These calculated values have been blurred a little, so none is exact.

What does approximate HSE06 (Ansatz, on a learned potential's structure, coarse mesh) give for the grain boundary segregation energy per defect of the Mo Σ13(510) GB with interstitial C at site 1 and substitutional C at the small-volume site? -1.79 eV.
The value we adopt for the approximate r²SCAN grain boundary segregation energy per defect of the H-doped Ir Σ9(221) grain boundary (interstitial positions 1 and 3 both occupied) is 0.06 eV.
Our approximate r²SCAN estimate of the grain boundary segregation energy per defect for a Mo Σ11(113) GB with a vacancy at the compressed site is about -2.98 eV.
For reference, the approximate LDA (VASP, mesh ang: 32) grain boundary segregation energy per defect for the Co Σ19(331) GB with interstitial N at site 1 in a 2-fold supercell is about -0.4 eV.
